Estimates for ideal, clean interfaces

Calculations on a SmRh (100) (Pm-3m)/W2C (111) (Pbcn) stack with ML-predicted r2SCAN+rVV10 yield an ideal work of separation of 4.62 J m⁻².
Calculations on a Pd (111)/Al-ended V2AlC (0001) (211 MAX type) stack with ML-predicted r2SCAN+rVV10 (remark: this method has passed no lab check, and failed one on pairs that react) yield an ideal work of separation of 4.93 J m⁻².
Calculations on an OsAl2 (101) (I4/mmm)/SiO2 (100) (I-42d) stack with ML-predicted r2SCAN+rVV10 yield an ideal work of separation of 2.23 J m⁻².
With ML-predicted r2SCAN+rVV10, we obtain for P21/c Co2Al9(001) on Im-3m Na(100) an ideal work of separation of 1.12 J m⁻².
With ML-predicted r2SCAN+rVV10, we obtain for a HfSi (001) (Pnma)/Na2O (111) (Fm-3m) stack (remark: this method failed a lab check: work of separation) an ideal work of separation of 1.81 J m⁻².
Calculations on Pm-3m SrTl(110) on P63mc MoN(11-20) with ML-predicted r2SCAN+rVV10 yield an ideal work of separation of 2.03 J m⁻².
Calculations on a CaSO4 (100) (Cmcm)/KAuO2 (001) (Pmmm) stack with ML-predicted r2SCAN+rVV10 yield an ideal work of separation of 0.36 J m⁻².
With ML-predicted r2SCAN+rVV10, we obtain for R-3m NaInSe2(10-14) on I4/mmm Ba2SnO4(001) an ideal work of separation of 0.75 J m⁻².
With ML-predicted r2SCAN+rVV10, we obtain for a Zr2InN (0001) (P6_3/mmc)/CaSnO3 (010) (Pnma) stack (remark: this method failed a lab check: work of separation) an ideal work of separation of 4.7 J m⁻².
Calculations on a Pd3S (111) (Cmcm)/NbN (10-10) (P-6m2) stack with ML-predicted r2SCAN+rVV10 yield an ideal work of separation of 1.88 J m⁻².
Calculations on Fm-3m HgF2(110) on P4/nmm LaSF(101) with ML-predicted r2SCAN+rVV10 yield an ideal work of separation of 2.05 J m⁻².
With ML-predicted r2SCAN+rVV10, we obtain for a Pt (100) (Fm-3m)/Ta2AlC (0001) (P6_3/mmc) stack an ideal work of separation of 7 J m⁻².
Calculations on P63/mcm Ta5N6(0001) on R-3m PdCoO2(0001) with ML-predicted r2SCAN+rVV10 yield an ideal work of separation of 4.85 J m⁻².
With ML-predicted r2SCAN+rVV10, we obtain for Fm-3m Ag(110) on Fm-3m KBr(110) (remark: this method failed a lab check: work of separation) an ideal work of separation of 0.44 J m⁻².
With ML-predicted r2SCAN+rVV10, we obtain for a NdPt2 (110) (Fd-3m)/MgGeN2 (010) (Pna2_1) stack (remark: this method failed a lab check: work of separation) an ideal work of separation of 2.21 J m⁻².
Calculations on a PbF2 (111) (Fm-3m)/ZnSe (111)B (F-43m) stack with ML-predicted r2SCAN+rVV10 yield an ideal work of separation of 0.54 J m⁻².